TiOCo in bilayer form
functional: ML-r2SCAN+rVV10
remark: this method failed a lab check
work of separation: 0.42 J/m²

NiSb$_{2}$Th (space group #57), (120) surface
functional: ML-r2SCAN+rVV10
surface formation energy: 1.1 J/m²